A machine-learned model estimated all of the following values to approximate the stated functional; they are not calculations or measurements. Some random noise has been added.

[ML-predicted r2SCAN] The interface segregation energy for Ag at an interstitial site at the junction of LaSn3 and Si(110) (remark: an idealized interface) is -2.7 eV.
Property: pairing energy (isolated neutral defects minus neutral pair, positive if bound); system: the nearest-neighbour configuration of one Al atom adsorbed on the sheet and Sb at a site normally held by Se in monolayer WSe2; ML-predicted HSE06 value: about 1.6 eV.
The ML-predicted HSE06 functional places the binding energy (separated minus paired, all defects neutral) for the nearest-neighbour pair of substitutional Br on the Si site and one Ca atom in place of a host Ge atom in SiGe at 3.6 eV.
In this work, the pairwise binding energy for the nearest-neighbour pair of one Cu atom in place of a host B atom and one As atom in place of a host N atom in BN (P63/mmc) (remark: all defects neutral) at the ML-predicted HSE06 level is 2.8 eV.
Based on ML-predicted r2SCAN+rVV10, the relaxed separation work (lower of the values for leaving the impurity on the film or on the substrate) for an overlayer of RuAl(110) on YF3(001) (β-YF3 structure) with a sheet density of 1.1e15 H atoms per cm² at the buried interface (remark: this method failed a lab check: a work of adhesion's change between two substrates) is estimated at about 0.54 J/m².
The ML-predicted r2SCAN+rVV10 number for the relaxed separation work (lower of the values for leaving the impurity on the film or on the substrate) of Bi(0001) on baddeleyite-type ZrO2(-111) with F at 7.5 atoms per nm² between them (remark: this method failed a lab check: a work of adhesion's change between two substrates) is 1.0 J/m².
The binding energy obtained with ML-predicted HSE06 for an adsorbed Na atom paired with one Sc atom adsorbed on the sheet at nearest-neighbour distance in monolayer WSe2 (remark: all defects neutral) is about 1.2 eV.
In the case of Ge containing Se occupying one Ge site and a single Cu atom replacing Ge as nearest neighbours (remark: all defects neutral), the pairwise binding energy from ML-predicted HSE06 is 2.2 eV.
According to ML-predicted r2SCAN, the best-site segregation energy for one Sc atom in an interstitial position sitting between the Ru film and the Si(111) surface (remark: an idealized interface) equals -2.7 eV.
Entry for an overlayer of NiAl(110) on B-ended YB2(0001) (aluminium diboride structure) with 7.4 atoms of Cr per square nanometre at the buried interface (remark: this method has passed no lab check, and failed one on pairs that react): ML-predicted r2SCAN+rVV10 work of separation (relaxed, with the impurity staying on whichever surface gives the lower energy) = 3.2 J/m².
In the case of an interface between Yb3Ge5 (AlB2 type with ordered vacancies) and Si(111) containing an extra Cr atom between lattice sites (remark: an idealized interface), the bulk-to-interface transfer energy (dopant energy at the best interface site minus that in the semiconductor) from ML-predicted r2SCAN is -0.53 eV.
Going by ML-predicted r2SCAN, the relaxed work of separation (cost per unit area of detaching the film, with the impurity on the more favourable face) for the NiAl(110)/ε-TaN-type TaN(11-20) boundary decorated with an amount of F equivalent to 0.17 ML (remark: not checked against measurements) should be about 0.6 J/m2.
The short answer is that the ML-predicted HSE06 pair binding energy (neutral charge states, negative if unbound) for the nearest-neighbour configuration of one Cl atom in an interstitial position and one Cu atom in an interstitial position in 4H-SiC is about 2.1 eV.
Note that the ML-predicted r2SCAN relaxed work of separation for CuAu(101) on YB6(111) (calcium hexaboride structure) with an amount of H equivalent to 1/3 ML where the two meet (remark: not checked against measurements) is 1.0 J/m².
Next is B on a host lattice site and a single Al interstitial on neighbouring sites in germanium, where ML-predicted HSE06 puts the defect-pair binding energy (all species neutral, positive for attraction) at 1.40 eV.
Method: ML-predicted HSE06; property: defect-pair binding energy; structure: a pair of adjacent defects in SiGe, ordered as zinc blende (the real alloy is random) comprising interstitial Li and Be occupying one Si site (remark: all defects neutral); value: 1.8 eV.
